# Approximate values from a learned model

Calculations on CoNi2Se4 in #74 with ML-r2SCAN meta-GGA yield a modulus of rigidity (G) of 41.0 GPa.
Calculations on Cu2Hf2Re6Si6Sr3 in #74 with ML-r2SCAN meta-GGA yield a modulus of rigidity (G) of 71 GPa.
Calculations on ClI2In in #1 with ML-r²SCAN+rVV10 yield a modulus of rigidity (G) of 7.6 GPa.
Calculations on HfPd5Pb2 in I4/mmm with ML-r2SCAN meta-GGA yield a modulus of rigidity (G) of 25.9 GPa.
With ML-r2SCAN meta-GGA, we obtain for Br9Ca4Cl3Cs4 in #123 a modulus of rigidity (G) of 11.5 GPa.
With ML-r2SCAN meta-GGA, we obtain for BaLiF2 in R-3m a modulus of rigidity (G) of 21.2 GPa.
With ML-r²SCAN+rVV10, we obtain for Cu3VOS3 in R3m a modulus of rigidity (G) of 29.4 GPa.
Calculations on EuZr2Zn9 in R-3 with ML-r2SCAN meta-GGA yield a modulus of rigidity (G) of 46.5 GPa.